{"formula": "AlGeTe in bilayer form", "xc": "ML-r2SCAN+rVV10", "remark": "this method failed a lab check", "interfacial work of separation [J m-2]": 0.24}
{"formula": "PtBi₂S₄ in bilayer form", "xc": "ML-r2SCAN+rVV10", "remark": "this method failed a lab check", "interfacial work of separation [J m-2]": 0.39}
{"formula": "PbS in bilayer form", "xc": "ML-r2SCAN+rVV10", "remark": "this method failed a lab check", "interfacial work of separation [J m-2]": 0.39}
{"formula": "SnCPH₃O₃ in bilayer form", "xc": "ML-r2SCAN+rVV10", "remark": "this method failed a lab check", "interfacial work of separation [J m-2]": 0.21}
{"formula": "TaCrTe₂ in bilayer form", "xc": "ML-r2SCAN+rVV10", "remark": "this method failed a lab check", "interfacial work of separation [J m-2]": 0.37}
{"formula": "WAg₂Se₄ in bilayer form", "xc": "ML-r2SCAN+rVV10", "remark": "this method failed a lab check", "interfacial work of separation [J m-2]": 0.28}
{"formula": "2L-Mg₃Se₂O₅(OH)₄ (SG 185)", "xc": "ML-r2SCAN+rVV10", "remark": "this method failed a lab check", "interfacial work of separation [J m-2]": 0.32}
{"formula": "bilayer TiTeSe4", "xc": "ML-r2SCAN+rVV10", "remark": "this method failed a lab check", "interfacial work of separation [J m-2]": 0.29}
{"formula": "PdPS in bilayer form", "xc": "ML-r2SCAN+rVV10", "remark": "this method failed a lab check", "interfacial work of separation [J m-2]": 0.44}
{"formula": "V₂PdSe₆ in bilayer form", "xc": "ML-r2SCAN+rVV10", "remark": "this method failed a lab check", "interfacial work of separation [J m-2]": 0.38}
{"formula": "MgC₄H₂O₄(H₂O)₂ in bilayer form", "xc": "ML-r2SCAN+rVV10", "remark": "this method failed a lab check", "interfacial work of separation [J m-2]": 0.57}
{"formula": "TaNiCu₅ in bilayer form", "xc": "ML-r2SCAN+rVV10", "remark": "this method failed a lab check", "interfacial work of separation [J m-2]": 0.39}
{"formula": "CdAl₂Te₄ in bilayer form", "xc": "ML-r2SCAN+rVV10", "remark": "this method failed a lab check", "interfacial work of separation [J m-2]": 0.25}
{"formula": "SrBr₂(H₂S)₂ in bilayer form", "xc": "ML-r2SCAN+rVV10", "remark": "this method failed a lab check", "interfacial work of separation [J m-2]": 0.31}
{"formula": "bilayer ReSeS", "xc": "ML-r2SCAN+rVV10", "remark": "this method failed a lab check", "interfacial work of separation [J m-2]": 0.33}
{"formula": "LiLuO₂ in bilayer form", "xc": "ML-r2SCAN+rVV10", "remark": "this method failed a lab check", "interfacial work of separation [J m-2]": 0.40}
{"formula": "HfNBr in bilayer form", "xc": "ML-r2SCAN+rVV10", "remark": "this method failed a lab check", "interfacial work of separation [J m-2]": 0.25}
{"formula": "NbPS₄ in bilayer form", "xc": "ML-r2SCAN+rVV10", "remark": "this method failed a lab check", "interfacial work of separation [J m-2]": 0.26}
{"formula": "(IO)₂SO₄ in bilayer form", "xc": "ML-r2SCAN+rVV10", "remark": "this method failed a lab check", "interfacial work of separation [J m-2]": 0.27}
{"formula": "bilayer FeAs", "xc": "ML-r2SCAN+rVV10", "remark": "this method failed a lab check", "interfacial work of separation [J m-2]": 0.41}
{"formula": "TaTe₄I in bilayer form", "xc": "ML-r2SCAN+rVV10", "remark": "this method failed a lab check", "interfacial work of separation [J m-2]": 0.29}
{"formula": "bilayer VOH3", "xc": "ML-r2SCAN+rVV10", "remark": "this method failed a lab check", "interfacial work of separation [J m-2]": 0.51}
{"formula": "Li₂Pt(OH)₆ in bilayer form", "xc": "ML-r2SCAN+rVV10", "remark": "this method failed a lab check", "interfacial work of separation [J m-2]": 0.72}
{"formula": "NdOBr in bilayer form", "xc": "ML-r2SCAN+rVV10", "remark": "this method failed a lab check", "interfacial work of separation [J m-2]": 0.29}